All results below come from a machine-learned surrogate that estimates what the named method would give; none is a calculation or measurement. Some random noise has been added.

Within estimated HSE06, the pairing energy (neutral pair from neutral constituents, positive = bound) for Cᵢ-Ru_Si in hafnon (HfSiO₄) comes to about 3.1 eV.
We consider Te on Se's site next to interstitial Cr in 2H-WSe2 (P63/mmc), for which the estimated HSE06 E_b (positive if bound) for neutral pair from neutral constituents is about -0.2 eV.
With estimated HSE06, the E_bind (neutral pair from neutral constituents, positive = bound) for a C–S defect pair (Cᵢ–S_O) in tetragonal germanium(IV) oxide is 0.7 eV.
Entry for a Bi_{O}-H_{O} pair in cuprite (Cu2O): estimated HSE06 pairing energy (positive means attraction) for neutral defects = 0.1 eV.
The estimated HSE06 functional places the binding energy (positive if they attract) (between neutral defects) for the F–vacancy complex (F<sub>O</sub>–V<sub>Si</sub>) in zirconium silicate (I4<sub>1</sub>/amd, no. 141) at 5.9 eV.
If estimated HSE06 is used for the (Na(i) + Ru(i)) complex in anatase TiO2, the resulting association energy (energy released on pairing) for neutral defects is 0.3 eV.
For reference, the estimated HSE06 binding energy (positive if they attract) (between neutral defects) for the H-P pair (HO–PN) in Si2N2O (Cmc2_1, #36) is about 0.6 eV.
With exchange and correlation described by estimated HSE06, the complex binding energy for neutral pair from neutral constituents (> 0 is attractive) for interstitial B next to interstitial Sc in h-BN (P63/mmc) is 3.43 eV.
Estimated HSE06 puts the complex binding energy (positive = bound) for neutral pair from neutral constituents for a C_{O}-Moᵢ pair in anatase TiO₂ (I4₁/amd, tetragonal) at 4.79 eV.
The estimated HSE06 binding energy Eb (neutral pair from neutral constituents, positive means attraction) for Fe on Ti's site next to N on O's site in rutile TiO2 (P42/mnm) is 1.3 eV.
The table lists the estimated HSE06 association energy for neutral defects (energy cost of separating the pair) for a Na interstitial adjacent to a Ti-on-Hf substitution in HfSiO₄ (hafnium orthosilicate) (I4₁/amd, tetragonal) as 1.7 eV.
We consider the Li_Zn–Ru_i pair in zincblende SeZn, for which the estimated HSE06 binding energy (positive if they attract) (between neutral defects) is 2.4 eV.
The predicted binding energy (positive if they attract) (between neutral defects) for the complex formed by Pt substituting for In and S substituting for As in CuAu-type InGaAs$_2$ (ordered arrangement of the alloy atoms), using estimated HSE06, is 0.2 eV.
For the complex formed by O-site Br and Pt at an interstitial site in monoclinic gallium oxide, the estimated HSE06 pair binding energy (neutral pair from neutral constituents, energy released on pairing) is -0.83 eV.
